Values estimated by a neural network (not first-principles results)

crystal & functional & remark & result \\
\hline
amorphous As19Si8Te57Se16 & ML-HSE06 hybrid DFT & a learned potential made the glass & estimated gap without tail states 1.51 eV \\
amorphous Ni53Si47 oxide & ML-HSE06 hybrid DFT & a learned potential made the glass & estimated gap with tail states 4.77 eV \\
melt-quenched amorphous Se60S27As13 & ML-HSE06 hybrid DFT & a learned potential made the glass & estimated gap without tail states 2.38 eV \\
melt-quenched amorphous Se73S11Sb9Te7 & ML-HSE06 hybrid DFT & a learned potential made the glass & estimated gap without tail states 1.80 eV \\
amorphous Si61Sc39 oxynitride with 18% N & ML-HSE06 hybrid DFT & a learned potential made the glass & estimated gap with tail states 4.52 eV \\
amorphous Ge19Si12Se69 & ML-r2SCAN+D3 & a learned potential made the glass & estimated gap without tail states 1.85 eV \\
amorphous Al52Sb44La4 oxide & ML-HSE06 hybrid DFT & a learned potential made the glass & estimated gap with tail states 4.13 eV \\
melt-quenched amorphous La2O3-Y2O3-SiO2 (molar ratio 53.4:19:27.6) & ML-HSE06 hybrid DFT & a learned potential made the glass & estimated gap with tail states 5.06 eV \\